Rough figures, taken from calculations and perturbed at random

[approximate HSE06] sapphire (Al2O3), C_Al-Ca_Al complex: binding energy of the -1 complex = 0.81 eV
[approximate HSE06] baddeleyite-type HfO2, N_O-Sc_Hf pair (remark: N_O–Sc_Hf(+4) has rearranged away from the named sites; the host may rearrange around N_O(+6); N_O(+6) may not be converged; the host may rearrange around Sc_Hf(+1)): equilibrium binding energy at the host's own trapped hole's level = 1.09 eV